According to ML-HSE06 + SOC, the GaSb₀.₅As₀.₅/Ga₀.₃₁₂₅In₀.₆₈₇₅P interface, (001) orientation, at the in-plane lattice constant of GaAs (remark: this method failed a lab check) has an electron barrier from the first layer into the second of -0.20 eV.
At the ML-HSE06 + SOC level, In0.1875Al0.8125As/GaAs on AlP(001) (remark: this method failed a lab check) shows an electron barrier from the first layer into the second of 0.36 eV.
At the ML-HSE06 + SOC level, In0.125Ga0.875As/AlAs0.6875Sb0.3125 on InP(001) (remark: this method failed a lab check) shows an electron barrier from the first layer into the second of 0.64 eV.
At the ML-HSE06 + SOC level, the germanium/Al₀.₂₅Ga₀.₇₅As₀.₅P₀.₅ interface, (001) orientation, at the in-plane lattice constant of AlAs₀.₂₅P₀.₇₅ (remark: this method failed a lab check) shows an electron barrier from the first layer into the second of 0.12 eV.
At the ML-HSE06 + SOC level, the Ge₀.₄₆₈₇₅Si₀.₅₃₁₂₅/Zn₀.₆₂₅Hg₀.₃₇₅S interface, (001) orientation, at the in-plane lattice constant of Si₀.₅Ge₀.₅ (remark: this method failed a lab check) shows an electron barrier from the first layer into the second of -0.38 eV.
According to ML-HSE06 + SOC, the In₀.₈₇₅Ga₀.₁₂₅As₀.₈₁₂₅P₀.₁₈₇₅/GaP₀.₆₂₅As₀.₃₇₅ interface, (001) orientation, at the in-plane lattice constant of AlAs (remark: this method failed a lab check) has an electron barrier from the first layer into the second of 0.70 eV.
At the ML-HSE06 + SOC level, the Ga₀.₀₆₂₅In₀.₉₃₇₅As/Al₀.₂₅Ga₀.₇₅As₀.₃₁₂₅Sb₀.₆₈₇₅ interface, (001) orientation, at the in-plane lattice constant of GaSb (remark: this method failed a lab check) shows an electron barrier from the first layer into the second of 0.79 eV.
According to ML-HSE06 + SOC, the Al₀.₄₃₇₅In₀.₅₆₂₅As/Cd₀.₃₁₂₅Hg₀.₆₈₇₅S interface, (001) orientation, at the in-plane lattice constant of In₀.₅₆₂₅Al₀.₄₃₇₅As (remark: this method failed a lab check) has an electron barrier from the first layer into the second of -0.99 eV.
At the ML-HSE06 + SOC level, In0.1875Ga0.8125As/Al0.3125Ga0.6875As0.8125P0.1875 on GaAs(110) (remark: this method failed a lab check) shows an electron barrier from the first layer into the second of 0.46 eV.
According to ML-HSE06 + SOC, Zn0.1875Cd0.8125Se/In0.1875Ga0.8125As on AlSb(001) (remark: this method failed a lab check) has an electron barrier from the first layer into the second of -0.26 eV.
At the ML-HSE06 + SOC level, the Ga₀.₁₈₇₅In₀.₈₁₂₅As/Al₀.₈₁₂₅In₀.₁₈₇₅As interface, (001) orientation, at the in-plane lattice constant of AlAs₀.₃₇₅P₀.₆₂₅ (remark: this method failed a lab check) shows an electron barrier from the first layer into the second of 0.52 eV.
According to ML-HSE06 + SOC, the Al₀.₉₃₇₅In₀.₀₆₂₅P/Al₀.₅₆₂₅Ga₀.₄₃₇₅As₀.₀₆₂₅P₀.₉₃₇₅ interface, (001) orientation, at the in-plane lattice constant of GaAs (remark: this method failed a lab check) has an electron barrier from the first layer into the second of 0.15 eV.